Machine-learning estimates, not calculations

compound & theory & remark & W_sep [J m-2] \\
\hline
cubic cuprous oxide (110) with a cubic barium stannate (100) overlayer & estimated r2SCAN+rVV10 & - & 1.86 \\
tetragonal Nb3B2 (110) with a tetragonal ditantalum silicide (112) overlayer & estimated r2SCAN+rVV10 & - & 5.05 \\
hexagonal cobalt (0001) with a cubic HfIr3 (111) overlayer & estimated r2SCAN+rVV10 & - & 4.5 \\
cubic ytterbium (111) with a trigonal V6C5 (0001) overlayer & estimated r2SCAN+rVV10 & - & 3.07 \\
orthorhombic Sr2SnS4 (010) with a cubic platinum (111) overlayer & estimated r2SCAN+rVV10 & this method failed a lab check: work of separation & 1.12 \\
calcium (111)/rutile-structured ruthenium dioxide (101) & estimated r2SCAN+rVV10 & this method has passed no lab check, and failed one on pairs that react & 3.43 \\
Cd(0001) on InTaO4(010) (wolframite structure) & estimated r2SCAN+rVV10 & this method failed a lab check: a work of adhesion's change between two substrates & 0.75 \\
hexagonal tantalum diboride (10-12) with a tetragonal cobalt distannide (101) overlayer & estimated r2SCAN+rVV10 & - & 2.46 \\
cubic ScAuSn (110) with a hexagonal strontium (10-10) overlayer & estimated r2SCAN+rVV10 & this method failed a lab check: work of separation & 2.09 \\
I4/mcm Fe2B(211) on Pnma TiSi(110) & estimated r2SCAN+rVV10 & - & 3.38 \\
cubic rubidium hydride (110) with a cubic palladium (100) overlayer & estimated r2SCAN+rVV10 & this method failed a lab check: work of separation & 1.65 \\
trigonal ThCu2P2 (0001) with a tetragonal copper gallium diselenide (101) overlayer & estimated r2SCAN+rVV10 & - & 0.71 \\